These calculated values have been blurred a little, so none is exact.

The approximate HSE value of the pair binding energy for V_O⁺² + V_O⁺² ⇌ (V_O-V_O)⁺⁴ (positive means attraction) for a vacancy of O next to a vacancy of O in Si2N2O (Cmc21) (remark: v_O–v_O(+4) may not be converged) is about -1.75 eV.
The short answer is that the approximate PBE0 pair binding energy for Ti_Hf⁻¹ + F_i⁻¹ ⇌ (Ti_Hf-F_i)⁻² (positive means attraction) for the titanium–fluorine complex (Ti_Hf–F_i) in monoclinic hafnium oxide (P21/c) (remark: Ti_Hf–F_i can rearrange into a lower defect; F_i can rearrange into a lower defect) is about -0.07 eV.
The pair binding energy for Be_C⁻² + Sn_C⁰ ⇌ (Be_C-Sn_C)⁻² (positive means attraction) obtained with approximate HSE for Be on C's site next to Sn on C's site in C (Fd-3m) is about -1.1 eV.
Based on approximate HSE, the pair binding energy for Fermi energy at the conduction band edge (positive means attraction) for Pt on Si's site next to interstitial C in diamond cubic Si (Fd-3m) (remark: Pt_Si–C_i can rearrange into a lower defect) is estimated at 1.53 eV.
Entry for the aluminum–carbon complex (Al_B–C_N) in h-boron nitride (P63/mmc) (remark: some electrons of Al_B(-2) may be the host's own): approximate HSE pair binding energy for Fermi energy at the conduction band edge (positive means attraction) = about -1.3 eV.
Modelling the silicon–oxygen complex (Si_La–O_i) in hexagonal lanthanum oxide (P-3m1) with approximate HSE, one finds that the pair binding energy for Si_La⁺¹ + O_i⁺¹ ⇌ (Si_La-O_i)⁺² (positive means attraction) is 0.13 eV.
[approximate r²SCAN] The pair binding energy for Nb_Hf⁻¹ + Sr_Hf⁻² ⇌ (Nb_Hf-Sr_Hf)⁻³ (positive means attraction) for the niobium–strontium complex (Nb_Hf–Sr_Hf) in monoclinic hafnium oxide (P21/c) is about -0.3 eV.
If approximate r²SCAN is used for the sulfur–titanium complex (S_O–Ti_Ga) in monoclinic gallium oxide (remark: S_O–Ti_Ga(+5) may not be converged; S_O(+4) may not be converged; the host may rearrange around S_O(+4)), the resulting pair binding energy for S_O⁺⁴ + Ti_Ga⁺¹ ⇌ (S_O-Ti_Ga)⁺⁵ (positive means attraction) is -1.26 eV.
For reference, the approximate r²SCAN pair binding energy for Te_As⁺¹ + H_i⁺¹ ⇌ (Te_As-H_i)⁺² (positive means attraction) for the tellurium–hydrogen complex (Te_As–H_i) in aluminum arsenide (AlAs) (remark: Te_As–H_i(+2) is lower with its parts further apart) is -0.5 eV.
According to approximate HSE, the pair binding energy for Fermi energy at mid-gap (positive means attraction) for the sodium–yttrium complex (Na_Ca–Y_Ca) in cubic calcium fluoride (CaF2) (Fm-3m) equals about 0.92 eV.
